Output of a DFT surrogate for known or invented materials (not first-principles results)

[ML-r2SCAN+rVV10] a-Ge0.48N0.46H0.06 (ρ = 2.975 g/cm³) (remark: a learned potential made the glass): elastic modulus = 213 GPa
[ML-r2SCAN+rVV10] amorphous HfO2/BaO-doped La2O3 (3.8 mol% HfO2 and 3.8 mol% BaO) (remark: a learned potential made the glass): energy of formation ΔEf = -3.64 eV/atom
[ML-r2SCAN with HSE06 band edges] Fe8Ta4KCs3S24 (Cc, #9), substitutional Ru on the Fe site, in the growth limit that most favours this defect (remark: further charges may be stable): defect formation energy E^f for a mid-gap Fermi level = 0.99 eV
[ML-PBEsol] Li4O (Pm-3m, #221): bulk elastic modulus = 28.2 GPa
[ML-r2SCAN] Mn (P4132), dilute Cu solute: solution energy relative to the elemental solute = 0.01 eV
[ML-HSE06] Sn2La3Ca3As2 (P63mc, #186): predicted E_gap = 0.00 eV
[ML-r2SCAN] Re3Ba2O9(100) slab (P21, #4), from the bulk band edges: ionization potential (IP) = 3.55 eV
[ML-r2SCAN+rVV10] MgZn6CdTe8 (Pmn21): G = 20.6 GPa
[ML-PBEsol] Mg2FeIr2 (I4/mmm), (301) surface: surface energy = 1.67 J m-2
[ML-r2SCAN+D4] Er3SiS2 (Immm, #71) (remark: 4f levels left out): predicted E_gap = 0.00 eV
[ML-r2SCAN] Nb2Co2Y5Si2N7 (I4/mmm, #139): bulk elastic modulus = 187 GPa
[ML-r2SCAN] MnSiSb (Fmmm): intraband plasma frequency = 3.18 eV
[ML-HSE06 + spin-orbit coupling] junction between InxGa1−xAs (x = 0.8125) and CdxMg1−xSe (x = 0.0625), pseudomorphic on InP(001) (remark: this method failed a lab check): CBM of Cd0.0625Mg0.9375Se relative to In0.8125Ga0.1875As = 1.11 eV
[ML-r2SCAN with HSE06 band edges] Si2B2O7 (C2/m), N on O's site (remark: further charges may be stable): (0/-1) acceptor level above the valence band = 3.12 eV
[ML-r2SCAN] ScGa2 contact to InAs(100): interface energy per unit area = 0.21 J m-2
[ML-r2SCAN] Th2Al12Ag3 (P3m1): intraband plasma frequency = 3.85 eV
[ML-r2SCAN] InZnO3(01-18) slab (R3m, #160): surface energy = 0.89 J m-2
[ML-PBEsol + spin-orbit coupling] PtSrSi (P213, #198): ρ(300 K) = 29.3 micro-ohm cm
[ML-r2SCAN+rVV10] P6/mmm YSi2(10-11) on R-3m CaGa2As2(11-20) (remark: this method failed a lab check): work of separation = 1.03 J m-2
[an ML model of a dielectric-dependent hybrid + spin-orbit coupling] SrHf0.5Sn0.5O3/KNbO3 on KTaO3(001) (remark: this method failed a lab check): VBM of SrHf0.5Sn0.5O3 relative to KNbO3 = -0.63 eV
[ML-r2SCAN+U] VTiLiK3F10 (C2/m, #12): formation energy from the elements = -3.33 eV/atom
[ML-HSE06] Tl2ZrLuRbSe5 (R-3m, #166), native Lu interstitial (remark: further charges may be stable): (+1/0) donor level above the valence band = 1.09 eV
[ML-HSE06 + spin-orbit coupling] junction between GaAs and Si1−xSnx (x = 0.0625), pseudomorphic on In0.5625Al0.4375P(001) (remark: this method failed a lab check): CBM of Si0.9375Sn0.0625 relative to GaAs = -0.44 eV
[ML-HSE06] Sn2ZnMgO6 (R3, #146), substitutional Sb on the Sn site (remark: further charges may be stable): (0/-1) acceptor level above the valence band = 3.84 eV